Neural-network predictions for known or invented materials (not calculations)

ML-r2SCAN run on Zr2VAg (Pmmm) finished: Drude plasma frequency = 2.91 eV
ML-r2SCAN run on AlFeMgV (F4̄3m, no. 216) finished: Drude plasma frequency = 1.21 eV
ML-r2SCAN run on AuSnZnZr (Pmmm, no. 47) finished: Drude plasma frequency = 5.03 eV
ML-r2SCAN, from the Fermi surface run on AlB₄Y (Immm, no. 71) finished: average unscreened plasma frequency = 5.00 eV
ML-r2SCAN run on Bi₂TmY (P3̄m1, no. 164) finished: Drude plasma frequency = 2.06 eV
ML-r2SCAN run on Ti2Ni3Zn (P-3m1) finished: Drude plasma frequency = 2.93 eV
ML-r2SCAN run on AlPd₅Zn₂ (Pbam, no. 55) finished: r2SCAN plasma frequency = 4.49 eV
ML-r2SCAN run on Tm2RhAl8 (P4/mmm) finished: Drude plasma frequency = 4.81 eV
ML-r2SCAN+rVV10 run on GeSbSe₄ (Pm, no. 6) finished: Drude plasma frequency = 2.48 eV
ML-r2SCAN run on Ba₅Cu₆Y (Pc, no. 7) finished: Drude plasma frequency = 2.42 eV
ML-r2SCAN run on In₃La₄Ru (Cmme, no. 67) finished: Drude plasma frequency = 2.83 eV
ML-r2SCAN run on MoRhV₄ (P2₁/m, no. 11) finished: Drude plasma frequency = 4.06 eV
ML-r2SCAN run on BGe₂RuSc (P4/mmm, no. 123) finished: Drude plasma frequency = 4.01 eV
ML-r2SCAN run on Ag₅BaGa₅La (Pmmm, no. 47) finished: Drude plasma frequency = 4.54 eV
ML-r2SCAN run on As₅Cr₂Ta₂ (I4/m, no. 87) finished: Drude plasma frequency = 2.22 eV
ML-r2SCAN run on CaCoP₆ (C2/m, no. 12) finished: Drude plasma frequency = 2.07 eV
ML-r2SCAN run on Fe₄PdRu₅ (P4/mmm, no. 123) finished: Drude plasma frequency = 3.88 eV
ML-r2SCAN run on Sr2MgAg3Ga4 (P-4m2) finished: Drude plasma frequency = 5.30 eV
ML-r2SCAN run on Mg5GaSn (P4/mmm) finished: Drude plasma frequency = 5.29 eV
ML-r2SCAN run on Ca3Au3Ga (C2/m) finished: Drude plasma frequency = 3.33 eV
ML-r2SCAN run on AuBIr₃Sc₄ (Immm, no. 71) finished: Drude plasma frequency = 3.97 eV
ML-r2SCAN run on Ca4La15In15Pt2 (Amm2) finished: Drude plasma frequency = 1.60 eV
ML-r2SCAN run on OsSn4 (I41/acd) finished: Drude plasma frequency = 3.17 eV
ML-r2SCAN run on Cu₂SrZr (P4/mmm, no. 123) finished: Drude plasma frequency = 3.78 eV